compound & functional & remark & result \\
\hline
Fm-3m NaCl(110)/Fm-3m LiI(100) & ML-r2SCAN+rVV10 with HSE06 band edges & - & valence band step from LiI to NaCl -2.3 eV \\
Fd-3m Ca2Ta2O7(110) on P63mc GaN(11-20) & ML-r2SCAN+rVV10 with HSE06 band edges & - & valence band step from GaN to Ca2Ta2O7 0.0 eV \\
Fm-3m LaN(100)/P6_3/mmc CuScO2(11-20) & ML-r2SCAN+rVV10 with HSE06 band edges & - & valence band step from CuScO2 to LaN 0.8 eV \\
Fd-3m C(100)/P6_3mc InN(10-10) & ML-r2SCAN+rVV10 with HSE06 band edges & - & valence band step from InN to C 0.2 eV \\
Fm-3m CaSe(100) on R-3c LaAlO3(01-12) & ML-r2SCAN+rVV10 with HSE06 band edges & - & valence band step from LaAlO3 to CaSe 1.5 eV \\
R-3m RbHoSe2(0001) on P63mc ZnO(0001)A, fit 2 & ML-r2SCAN+rVV10 with HSE06 band edges & 4f levels left out & valence band step from ZnO to RbHoSe2 2.3 eV \\
Fm-3m NaBr(100)/P2_1/c La2Si2O7(001) & ML-r2SCAN+rVV10 with HSE06 band edges & - & valence band step from La2Si2O7 to NaBr 0.7 eV \\
C2/m MnPS3(001) on 4H SiC(10-10) & ML-r2SCAN+rVV10 with HSE06 band edges & - & valence band step from SiC to MnPS3 -0.6 eV \\
P6_3/mmc MoSe2(0001)/R-3c AlF3(0001) & ML-r2SCAN+rVV10 with HSE06 band edges & - & valence band step from AlF3 to MoSe2 7.0 eV \\
F-43m ZnS(110) on C2/m Al2O3(100), fit 2 & ML-r2SCAN+rVV10 with HSE06 band edges & - & valence band step from Al2O3 to ZnS 1.2 eV \\
P-4m2 InGaP2(100) [zincblende (110)] on R-3c Al2O3(01-12), fit 2 & ML-r2SCAN+rVV10 with HSE06 band edges & - & valence band step from Al2O3 to InGaP2 3.4 eV \\
Ia-3 Mg3P2(100) on F-43m BeS(111)B & ML-r2SCAN+rVV10 with HSE06 band edges & - & valence band step from BeS to Mg3P2 1.0 eV \\